Estimates, from a fitted model

For each compound: ML-estimated elastic constant c33 [GPa]; ML-estimated bulk modulus [GPa]
CePt3 is 240 171
AgLiSO4 is 100 52
NiAl4Ca2Ge2 is 130 72
In0.8Cd0.2 is 52 40.6
Tb0.3Yb0.7 is 32 18.9
Zn0.0053Mg0.0298Zr0.035Al0.93N is 340 195
ScIO is 45 39.8
Ni3Ta4C2 is 420 265
AlAsS4 is 36 18.8
germanium carbide is 410 198
Lu2Rb3I9 is 26 12.4
CsAl2NiTe2I17 is 20 9.8
CsGa(SnAl)4 is 78 42.2
Cu2Fe2HoC is 220 138
Sr3BaBr2F6 is 73 56
MgS2 is 120 68
fluorine is 11 4.01
Sn2Al is 100 56
magnesium chloride fluoride is 67 49.7
TaK2S4 is 27 17.9
Gd0.85Yb0.15 is 53 29.1
Ga8Ca3 is 110 53
Tm3Mn3P5O8 is 160 97
Bi6Nb2P2S11 is 62 34.8
CdClF is 59 49.2
DyKO2 is 150 86
O0.1H1.9 is 3.1 1.72
GeO1.6Te0.4 [P42/mnm, #136] is 64 38.8
Ru0.01Ta0.99 is 280 197
V2KO3 is 190 116
CoHoRbC9 is 100 64
Mg0.99Mn0.01O2H2 is 49 40.8